Estimates, from a fitted model

# ML-estimated high-frequency dielectric constant; ML-estimated highest phonon frequency [wavenumbers]; ML-estimated enthalpy of formation [eV per atom]; ML-estimated band gap [eV]
CdBr: 4.70, 184, -0.80, 2.69
I₂O₇ (Pbca, no. 61): 3.95, 932, -0.16, 3.16
SrTi3Mn3Ge8O23: 4.20, 831, -2.3, 2.16
MnLa0.06Sb1.94Te4: 29.3, 169, -0.27, 0.21
Tb6SnAs2S15: 6.8, 404, -1.6, 2.04
Na₅Ga₂Te₆: 5.7, 227, -0.8, 1.79
Al0.64In0.13Ga0.2231B0.0069N: 4.56, 812, -1.2, 4.17
Ba₁.₈₃Nb₁.₉Zn₀.₁O₆.₃₉: 4.47, 858, -3.2, 3.74
Ti₂Sb₃As₂IO₁₁: 5.2, 844, -1.9, 2.18
In2FeO4: 4.15, 646, -1.8, 1.98
HI0.3Br0.7: 3.15, 1943, -0.26, 5.31
Dy2Ir2S7: 10.0, 385, -1.3, 1.35
Ce0.96Ba0.04Fe4P12: 22.0, 505, -0.63, 0.12
EuFeS₃: 10.3, 369, -1.3, 0.82
CuTiO₃: 4.93, 778, -2.3, 2.52
Sc6In2PtS13: 7.2, 391, -1.6, 1.59